K2 O5 Si2 [Pa-3, no. 205] (temperature: 300) was studied in ML-r2SCAN meta-GGA, where its isotope-pure κ_ph at T = 300 K, averaged over directions (BTE, r2SCAN) equals 1.11 W/(m·K).